| Compound | Space group | Functional | Bare plasma frequency ω_pl [eV] |
|---|---|---|---|
| Sr3Pt2Te2 | Immm | ML-r²SCAN | 2.2 |
| YMgInGe2 | P3m1 | ML-r²SCAN | 1.5 |
| YSc2Ni intermetallic | Pnma | ML-r²SCAN | 1.6 |
| Ti3Mn3Ge2C | P-62m | ML-r²SCAN | 2.3 |
| Zr5Mn4Ga intermetallic | Pmmm | ML-r²SCAN | 2.7 |
| Hf2ZrNi | P4/mmm | ML-r²SCAN | 4.0 |
| gold tantalum oxide Au6TaO12 | R-3 | ML-r²SCAN | 1.2 |
| molybdenum germanide MoGe5 | R3m | ML-r²SCAN | 2.2 |